Learned estimates of DFT results for materials that may not exist.

Q: What does ML-r²SCAN+rVV10 with HSE06 band edges give for Sb(0001) on Si-ended La2SiO5(010) (X1 oxyorthosilicate structure)?
A: The n-type Schottky barrier height is 2.84 eV.

Task: estimate the ML-r2SCAN result for the (111) surface of Rh₃W [Pmma].
Answer: electron work function 4.81 eV

Task: estimate the ML-r²SCAN+rVV10 result for non-crystalline tin indium hafnium aluminum oxide (In/(Sn+In+Hf+Al) = 0.27, Hf/(Sn+In+Hf+Al) = 0.26, Al/(Sn+In+Hf+Al) = 0.17) (remark: a learned potential made the glass).
Answer: E 130 GPa

Q: What does ML-r2SCAN give for LaTc₂Ge₂ [I4/mmm]?
A: The predicted band gap E_g is 0.00 eV.

Q: What does ML-r2SCAN give for K2La2GaGe2 [Cmcm]?
A: The predicted band gap E_g is 0.00 eV.

Task: estimate the ML-r²SCAN with HSE06 band edges result for a H atom occupying a Sb lattice site (H_Sb) in SrSnSb₂ [I4̄2d] (at the defect's most favorable μ limit) (remark: further charges may be stable).
Answer: formation energy with the Fermi level at midgap 1.29 eV

Q: What does ML-r²SCAN+rVV10 give for the (100) surface of NaAlSiO4 [Pca21]?
A: The VBM depth below vacuum is 5.99 eV.

Task: estimate the ML-r2SCAN result for a-Ti-B-C (27 at.% B and 6 at.% C, balance Ti) (remark: a learned potential made the glass).
Answer: ρ 4.51 g cm⁻³

Q: What does ML-r²SCAN+rVV10 give for (NH₄)₃CsSn₄Br₁₂ [P1]?
A: The incompressibility is 13.0 GPa.

Task: estimate the ML-HSE06+SOC result for the In₀.₁₂₅Ga₀.₈₇₅As/In₀.₀₆₂₅Al₀.₉₃₇₅As interface, strained to GaAs (110) (remark: this method failed a lab check).
Answer: conduction band offset (In₀.₀₆₂₅Al₀.₉₃₇₅As relative to In₀.₁₂₅Ga₀.₈₇₅As) 0.21 eV

Q: What does ML-HSE06 give for TlIn₃P₄ [P4̄3m]?
A: The predicted band gap E_g is 0.97 eV.

Q: What does ML-r²SCAN+rVV10 give for NiAl (110) deposited on Mo-terminated MoB₂ (0001) (remark: this method failed a lab check)?
A: The work of separation is 4.23 J/m2.